Estimates, from a fitted model

# ML-estimated enthalpy of formation from the elements [eV per atom]; ML-estimated elastic modulus [GPa]; ML-estimated bulk modulus [GPa]; ML-estimated volume per atom [Å³/atom]
EuGa3 is -0.50 89 56 21.4
Al1.8Sn1.2N1.95 is -0.85 161 119 14.50
Tb4Al13Co is -0.46 150 85 18.60
Ni0.93Cu0.07O is -1.22 218 184 9.12
monoclinic Sr2Lu2Se3O2 (P21/c, no. 14) is -2.78 83 65 22.4
Rb2Li2Co2SnF12 is -2.76 57 42.7 13.67
V2Ga is -0.21 217 151 14.04
Ni2Ag6S5 is -0.22 48.0 63 17.70
Ce3Ni4Ge2C3 is -0.56 160 127 15.16
AgReSe4 is -0.25 48.5 44.5 22.0
SmNbCo is -0.14 83 94 19.42
HAs is 0.14 21.8 11.7 16.30
SrY2 is 0.00 33.7 26.4 39.5
GeCl2 is -0.91 22.8 19.2 26.0
LuSbO4 is -2.67 185 171 12.15
Rb6TmSc2Cl15 is -2.41 24.5 17.0 30.4